Task: estimate the ML-RPBE result for the (10-10) surface of Ti4ZnC3 [P63/mmc].
Answer: H adsorption energy (RPBE) -0.69 eV

Task: estimate the ML-RPBE result for the (211) face of DyFeSi3 [I4mm].
Answer: S adsorption energy (RPBE) -1.86 eV

Task: estimate the ML model of the study of adsorption in HSE06 (starting from r2SCAN's structures) result for the (20-3) face of Hf23Ti8MoO64 [Cm].
Answer: HSE06-calculated fluorine adsorption energy ΔE_F -0.58 eV

Q: What does an ML model of the study of adsorption in HSE06 (starting from r2SCAN's structures) give for the (101) face of STO [I4/mcm]?
A: The HSE06-calculated nitrogen adsorption energy ΔE_N is 2.38 eV.

Task: estimate the ML-RPBE result for the (210) surface of GeTe [F-43m].
Answer: H adsorption energy (RPBE) 0.53 eV

Q: What does an ML model of the study of adsorption in HSE06+D4 (starting from r2SCAN's structures) give for the (010) surface of RbMnPaS3 [Cmcm]?
A: The adsorption energy ΔE_O calculated with HSE06+D4 is 0.23 eV.

Q: What does ML-r2SCAN give for the (10-14) face of BaCrO2 [R-3m]?
A: The N adsorption energy (r2SCAN) is 0.04 eV.

Q: What does ML-r2SCAN give for the (0001) surface of KCsBiBr [P-3m1]?
A: The E_ads of H2O (r2SCAN) is -0.57 eV.